Machine-learning estimates, not calculations

{"compound": "ferroelectric orthorhombic HfO₂", "system": "magnesium substituting for hafnium neighboring molybdenum substituting for hafnium (MgHf–MoHf)", "method": "ML-estimated DFT-HSE06", "E_bind for neutral defects (energy cost of separating the pair) [eV]": 4.59}